Machine-learning estimates, not calculations

* ferroelectric orthorhombic HfO2, complex of F on the O site and a C interstitial: estimated HSE06 equilibrium binding energy at the host's own trapped hole's level -0.75 eV
* 4H-SiC [P63mc], rhenium in place of one silicon atom beside oxygen substituting for silicon: surrogate HSE06 pair binding energy (O_Si(0) + Re_Si(-1) → O_Si–Re_Si(-1)) 1.22 eV
* sapphire (Al2O3), one Fe atom in an interstitial position in the first coordination shell of Ti on the Al sublattice: estimated HSE06 stabilization energy of the pair in Ti_Al(0) + Fe_i(+1) → Ti_Al–Fe_i(+1) 0.54 eV
* β-Ga2O3, Co interstitial immediately neighbouring the F-on-O substitution: ML-estimated HSE06 binding energy, neutral complex from neutral partners -0.27 eV